# Properties predicted by machine learning

When 4H SiC(10-10) on I-42d CuAlTe2(110) is calculated with ML-r2SCAN+rVV10 (remark: this method failed a lab check), the work of separation (WoS) is 1.62 J/m^2.
When Bi₁₂GeO₂₀(110) (I23)/copper gallium sulfide (110) (I4̄2d) is calculated with ML-r2SCAN+rVV10 (remark: this method failed a lab check), the work of separation (WoS) is 0.68 J/m^2.